A fitted model's guesses for possibly hypothetical materials (not calculations):

SrNi3As3PbF7 (space group P-1) was studied in ML-r²SCAN, where its universal elastic anisotropy index equals 1.91. Within ML-r²SCAN, Ti3InMoRh8W3 (space group P-43m) is found to have a 400–700 nm absorption cross section per volume of a sphere in water in the small-particle limit of 8.70 μm²/μm³.